None of the values below was calculated or measured; each is a machine-learned estimate of what the named method would yield. Some random noise has been added.

The ML-r2SCAN interface segregation energy (lowest-energy interface site minus semiconductor bulk site) for a single Mg atom replacing Si at the plane of contact between V3Ge (relaxed from COD 1538974) and Si(111) (remark: an idealized interface) is about -3.3 eV.
What does ML-r2SCAN give for the dopant segregation energy of the TaGe2 (CrSi2 type)/Ge(111) heterointerface hosting the Bi-on-Ge substitution (remark: an idealized interface)? -1.2 eV.
Property: dopant segregation energy (best interface site relative to the semiconductor interior, negative if the interface is preferred); system: Ag at an interstitial site placed at the Pt2Si-on-SiGe(110) interface (remark: an idealized interface); ML-r2SCAN value: -2.0 eV.
ML-r2SCAN | a single H interstitial placed at the Ta5Si3-on-SiGe(001) interface (remark: an idealized interface) | interfacial segregation energy | -1.29 eV
Checked the ML-r2SCAN segregation energy (final minus initial energy as the dopant leaves the semiconductor interior for the best interface site) for the Te_Si substitutional defect at the Gd3Si5/SiGe(110) interface (remark: an idealized interface) and got about -3.4 eV.
Applied to one Zn atom in an interstitial position at the interface of LaSi (FeB type) on SiGe(001) (remark: an idealized interface), ML-r2SCAN gives the dopant segregation energy (best interface site relative to the semiconductor interior, negative if the interface is preferred) as -1.6 eV.
